README: all listed values are machine-learned estimates of what the stated method would give and should not be cited as calculations or measurements. Some random noise has been added.

Our ML-r²SCAN+rVV10 estimate of the relaxed work of adhesion for Al(111) deposited over 1/4 ML of H on ε-TaN-type TaN(11-20) (remark: this method has passed no lab check, and failed one on pairs that react) is about 1.76 J/m^2.
With ML-DFT-r2SCAN, the relaxed work of separation (impurity left on the energetically preferred surface) for the interface between Cu3Au(111) and MgO(001) containing S at a dose of 6.8e14 cm^-2 (remark: not checked against measurements) is 0.26 J/m^2.
Going by ML-r²SCAN+rVV10, the relaxed work of separation (impurity left on the energetically preferred surface) for the Re(0001)/PdSi(011) stack with a sheet density of 8.9e14 O atoms per cm² between the layers (remark: this method has passed no lab check, and failed one on pairs that react) should be 1.2 J/m^2.
Here the film-substrate work of separation (including relaxation, with the impurity remaining on the surface where it is more stable) for YB6(111) covered first with 2.3e14 Al atoms per square centimetre and then with Cu(111) (remark: this method has passed no lab check, and failed one on pairs that react) is given by ML-r²SCAN+rVV10 as 2.0 J/m^2.
For Sn(100) on NbC(001) with a sheet density of 3.6e14 C atoms per cm² trapped beneath the film (remark: not checked against measurements), ML-DFT-r2SCAN gives the work of separation (relaxed separated slabs minus the joined interface, per unit area, with the impurity on its preferred side) as 0.8 J/m^2.
ML-DFT-r2SCAN puts the relaxed work of adhesion for Sn(100) deposited over 0.25 ML of Cr on C54-type TiSi2(001) (remark: not checked against measurements) at 1.51 J/m^2.
The ML-DFT-r2SCAN number for the relaxed work of separation (cost per unit area of detaching the film, with the impurity on the more favourable face) of Li(110) on B-terminated TiB2(0001) with Mg at a dose of 6.3e14 cm^-2 trapped beneath the film (remark: not checked against measurements) is 2.5 J/m^2.
The entry for In(101) on corundum-type Al2O3(0001) with F at 5.1 atoms per nm² trapped beneath the film (remark: this method failed a lab check: a work of adhesion's change between two substrates) records the ML-r²SCAN+rVV10 relaxed work of separation (cost per unit area of detaching the film, with the impurity on the more favourable face) as 1.28 J/m^2.
Checked the ML-DFT-r2SCAN relaxed interfacial work of separation for the interface between Ag(111) and OsO2(101) containing Cr at a dose of 6.1e14 cm^-2 (remark: not checked against measurements) and got about 1.2 J/m^2.
Method: ML-r²SCAN+rVV10; property: work of separation; structure: a layer of Ba(110) on a substrate of Ni2Si(210) with 1.57 ML of Ti sandwiched between them (remark: this method has passed no lab check, and failed one on pairs that react); value: about 1.5 J/m^2.
Within ML-r²SCAN+rVV10, the relaxed adhesion energy (work per area to split the interface, minimized over which surface keeps the impurity) for the Pd(111)/NbN(001) interface after the addition of O at a coverage of 1/2 ML (remark: this method has passed no lab check, and failed one on pairs that react) comes to 1.3 J/m^2.
Applied to an overlayer of Au(111) on TaSi2(10-11) with 4.5 S atoms per square nanometre at the buried interface (remark: this method has passed no lab check, and failed one on pairs that react), ML-r²SCAN+rVV10 gives the relaxed interfacial work of separation as 0.86 J/m^2.
According to ML-DFT-r2SCAN, the relaxed film-substrate work of separation for Fe(110) deposited over 0.80 ML of F on NiGe(210) (remark: not checked against measurements) equals 0.76 J/m^2.
